Estimated by a model fitted to DFT

[surrogate r²SCAN+rVV10] YMg (111)/Ho (0001) interface: work of separation = 2.2 J/m²